Approximate values from a learned model for real and hypothetical materials:

When FrRbVSe3 (C2/m) is calculated with ML-r²SCAN+rVV10, the average lattice thermal conductivity κL at 300 K without isotope scattering (Boltzmann transport equation, r2SCAN) is 0.5 W/m·K. When GaAl6Sb7 (R3, No. 146) is calculated with ML-r²SCAN+rVV10, the average lattice thermal conductivity κL at 300 K without isotope scattering (Boltzmann transport equation, r2SCAN) is 33 W/m·K. We ran ML-r²SCAN+rVV10 on Ga11CuAs4Se11 (Cmc2_1, No. 36) (temperature: 300) and found that its average lattice thermal conductivity κL at 300 K without isotope scattering (Boltzmann transport equation, r2SCAN) is 6 W/m·K. When Li2SrOs2O7 (I4/mmm, No. 139) (at 300 K) is calculated with ML-r2SCAN meta-GGA, the isotopically pure lattice thermal conductivity is 6 W/m·K. We ran ML-r²SCAN+rVV10 on ScAsO3 (Pnma) (temperature: 300) and found that its average lattice thermal conductivity κL at 300 K without isotope scattering (Boltzmann transport equation, r2SCAN) is 7 W/m·K. We ran ML-r2SCAN meta-GGA on LaSbO4 (Cmmm) (temperature: 300) and found that its average lattice thermal conductivity κL at 300 K without isotope scattering (Boltzmann transport equation, r2SCAN) is 10 W/m·K. We ran ML-r²SCAN+U on BaCr2SnO6 (R3, No. 146) (at 300 K) and found that its isotopically pure lattice thermal conductivity is 9 W/m·K. When KSrNpO4 (I4mm, No. 107) (at 300 K) is calculated with ML-r2SCAN meta-GGA, the isotopically pure lattice thermal conductivity is 2.4 W/m·K. When ScGaCr2O6 (R3, No. 146) (at 300 K) is calculated with ML-r²SCAN+U, the isotopically pure lattice thermal conductivity is 15 W/m·K. We ran ML-r2SCAN meta-GGA on Ca2Mg11As8P4 (Pnma, No. 62) (temperature: 300) and found that its average lattice thermal conductivity κL at 300 K without isotope scattering (Boltzmann transport equation, r2SCAN) is 2.0 W/m·K. When SrV3O8 (P-1, No. 2) (at 300 K) is calculated with ML-r²SCAN+U, the isotopically pure lattice thermal conductivity is 2.7 W/m·K. When Rb3InBi2 (Ibam) (at 300 K) is calculated with ML-r2SCAN meta-GGA, the isotopically pure lattice thermal conductivity is 0.5 W/m·K. We ran ML-r2SCAN meta-GGA on SrSeO3 (P2_1/c, No. 14) and found that its average lattice thermal conductivity κL at 300 K without isotope scattering (Boltzmann transport equation, r2SCAN) is 2.4 W/m·K. We ran ML-r2SCAN meta-GGA on Na4SiTe4 (P-43m, No. 215) and found that its average lattice thermal conductivity κL at 300 K without isotope scattering (Boltzmann transport equation, r2SCAN) is 0.5 W/m·K. We ran ML-r2SCAN meta-GGA on Sr11Ta2CuNi3O20 (Cmc21) (at 300 K) and found that its isotopically pure lattice thermal conductivity is 2.3 W/m·K. We ran ML-r2SCAN meta-GGA on Ag3AsS4 (I-42m, No. 121) (at 300 K) and found that its isotopically pure lattice thermal conductivity is 0.3 W/m·K. We ran ML-r2SCAN meta-GGA on SrLuSi4N7 (P63mc) (temperature: 300) and found that its average lattice thermal conductivity κL at 300 K without isotope scattering (Boltzmann transport equation, r2SCAN) is 9 W/m·K. We ran ML-r2SCAN meta-GGA on NaAlGeO4 (I-4, No. 82) and found that its average lattice thermal conductivity κL at 300 K without isotope scattering (Boltzmann transport equation, r2SCAN) is 7 W/m·K. We ran ML-r2SCAN meta-GGA on Cs8Ca3Cr2F22 (P6_3mc, No. 186) (at 300 K) and found that its isotopically pure lattice thermal conductivity is 0.6 W/m·K. We ran ML-r²SCAN+rVV10 on LiAlP2S6 (C2, No. 5) (at 300 K) and found that its isotopically pure lattice thermal conductivity is 4 W/m·K. When La3Mg2Ti3Hg4Sb3S24 (I4/mmm, No. 139) is calculated with ML-r²SCAN+rVV10, the average lattice thermal conductivity κL at 300 K without isotope scattering (Boltzmann transport equation, r2SCAN) is 0.9 W/m·K. When Ba4Mo2ReO12 (Pm, No. 6) (at 300 K) is calculated with ML-r²SCAN+U, the isotopically pure lattice thermal conductivity is 2.0 W/m·K. We ran ML-r2SCAN meta-GGA on K4Cd7Sn6Sb10 (R3c, No. 161) (temperature: 300) and found that its average lattice thermal conductivity κL at 300 K without isotope scattering (Boltzmann transport equation, r2SCAN) is 0.4 W/m·K. We ran ML-r2SCAN meta-GGA on AgFeS2 (I-42d) (at 300 K) and found that its isotopically pure lattice thermal conductivity is 1.2 W/m·K. We ran ML-r2SCAN meta-GGA on Sr4Al2Ge2WO14 (P2_1/m, No. 11) (at 300 K) and found that its isotopically pure lattice thermal conductivity is 3 W/m·K. When K3GeTe3 (C2/m, No. 12) (at 300 K) is calculated with ML-r²SCAN+rVV10, the isotopically pure lattice thermal conductivity is 0.5 W/m·K. When Zn2TiO4 (R-3, No. 148) is calculated with ML-r2SCAN meta-GGA, the average lattice thermal conductivity κL at 300 K without isotope scattering (Boltzmann transport equation, r2SCAN) is 5 W/m·K. We ran ML-r2SCAN meta-GGA on Ti2Ni2GaSb (P-1, No. 2) (temperature: 300) and found that its average lattice thermal conductivity κL at 300 K without isotope scattering (Boltzmann transport equation, r2SCAN) is 10 W/m·K. When Cu2InGaS4 (I-42m) is calculated with ML-r2SCAN meta-GGA, the average lattice thermal conductivity κL at 300 K without isotope scattering (Boltzmann transport equation, r2SCAN) is 9 W/m·K. When Cs3AlP2 (P2_1/c, No. 14) is calculated with ML-r2SCAN meta-GGA, the average lattice thermal conductivity κL at 300 K without isotope scattering (Boltzmann transport equation, r2SCAN) is 0.4 W/m·K. When monazite LaPO4 (at 300 K) is calculated with ML-r2SCAN meta-GGA, the isotopically pure lattice thermal conductivity is 3 W/m·K. We ran ML-r2SCAN meta-GGA on YSiCN (R3m, No. 160) (temperature: 300) and found that its average lattice thermal conductivity κL at 300 K without isotope scattering (Boltzmann transport equation, r2SCAN) is 28 W/m·K.